Approximate values from a learned model for possibly hypothetical materials (not first-principles results).

With ML-DD-r2SCANH, we obtain for YSmV₂O₈ (P2/c) (remark: 4f levels left out) an estimated energy gap of 5.37 eV.

Calculations on Pb₂ScSbO₆ (C2/c) with ML-DFT-HSE06 yield an estimated energy gap of 3.83 eV.

With ML-DD-r2SCANH with spin-orbit coupling, we obtain for Ag₂HgSiSe₃Te (Cm) an estimated energy gap of 0.93 eV.

Calculations on Zr₅Sn₂GePd₄ (P3̄m1) with ML-DFT-HSE06 yield an estimated energy gap of 0.00 eV.

Calculations on CuTaGaO6 (P-421m) with ML-DFT-HSE06 yield an estimated energy gap of 1.09 eV.

With ML-DFT-HSE06, we obtain for Y₅Ge₂Te₂ (Cmce) an estimated energy gap of 0.00 eV.

Calculations on Li₃BaHoO₄ (C2/m) with ML-DFT-HSE06 (remark: 4f levels left out) yield an estimated energy gap of 4.98 eV.

With ML-HSEsol, we obtain for MgPdTeO₆ (P321) an estimated energy gap of 3.08 eV.

With ML-DFT-HSE06, we obtain for Cs₅AgBr₄ (I4/mmm) an estimated energy gap of 1.91 eV.

With ML-G0W0 with spin-orbit coupling, we obtain for Ba₄SeO₇ (P4bm) an estimated energy gap of 3.97 eV.

With ML-DFT-HSE06, we obtain for Tl₂PbPuSe₄ (P2/m) an estimated energy gap of 0.41 eV.

With ML-DD-r2SCANH with spin-orbit coupling, we obtain for Sr₅As₂P₄S₁₂ (P1̄) an estimated energy gap of 3.51 eV.

Calculations on Ra₃LaO₄ (C2/m) with ML-DFT-HSE06 yield an estimated energy gap of 0.00 eV.

With ML-DFT-HSE06, we obtain for SbAs₃Se₆ (P2₁/m) an estimated energy gap of 0.97 eV.

Calculations on Fe₁₃O₂₀ (P2₁/c) with ML-DFT-HSE06 yield an estimated energy gap of 1.15 eV.

With ML-DFT-HSE06, we obtain for Mg₅Re₂N₈ (P4̄) an estimated energy gap of 2.78 eV.